# A fitted model's guesses for known or invented materials (not calculations)

Crystal  Theory  Remark  p-type SBH [eV]
trigonal La$_{2}$O$_{2}$S(0001) with a face-centered cubic Ac(100) overlayer, lattice match 2  ML-r2SCAN+rVV10 with HSE06 band edges  this method failed a lab check  3.6